Estimates, from a fitted model

# ML-estimated mean atomic volume [Å^3]; ML-estimated formation energy [eV/atom]; ML-estimated Debye temperature [K]
terbium tin sulfide Tb₂Sn₂S₇ | 21.5 -1.36 295
SrSF | 19.68 -2.95 325
Pt2.11Ni0.89Sb2 | 17.77 -0.39 212
O6STe | 12.88 -1.17 378
CrNa₅Br₂O₆ | 17.27 -1.78 272
La5Pb2IO9 | 19.35 -3.00 253
cubic tantalum niobium carbide Ta₀.₉₅Nb₀.₀₅C₀.₉₄ [Fm3̄m] | 11.03 -0.74 598
CF3O2Cl3S [P-1] | 18.66 -1.03 160
nickel indium antimonide Ni₂InSb₂ | 18.85 -0.27 248
monoclinic SrCO₂ [P2₁/c] | 14.51 -2.27 329
SrYCsTe3 [Cmcm] | 39.0 -1.70 159
HoSb₂Pd₂ | 20.9 -0.85 201
NdW0.08B3.92 [P4/mbm] | 10.73 -0.55 705
Hg2As3Cl | 24.5 -0.23 168
BaVBiO5 | 16.50 -2.40 265
barium palladium fluoride BaPdF₆ | 14.28 -2.55 261
rubidium mercury selenide Rb₂HgSe₂ | 36.0 -0.97 130
tantalum cobalt oxide Ta₇Co₃O₈ | 11.91 -1.91 390
Fe₂Cd₃Tb₁₂As₁₂Se₅ | 23.5 -1.34 241
nickel carbide Ni₂C₂ | 8.58 0.16 559
DyYAl₄ intermetallic | 20.3 -0.56 425
rubidium tantalum sulfide RbTaS₅ | 25.4 -0.92 183
KTmO3 | 15.19 -2.58 345
monoclinic Cs₂Hf₃Se₄I₃ [P2₁/c] | 32.2 -1.47 139
Ti0.3Ce0.7 | 27.9 -0.07 162
SrTb2NiO5 [Immm] | 13.23 -3.09 380
monoclinic magnesium vanadium copper oxide MgV₂CuO₇ [P2₁/c] | 12.35 -2.27 452
C₆H₇O₄Cl | 10.03 -0.39 304
orthorhombic potassium sodium lead fluoride KNaPbF₆ [Pna2₁] | 16.24 -2.52 217
scandium zirconium oxide ScZr₄O₅ | 12.59 -3.10 523
barium indium antimonide Ba₂In₂Sb₃ | 34.8 -0.77 179
Ga₂BP₃O₁₂ | 12.00 -2.50 475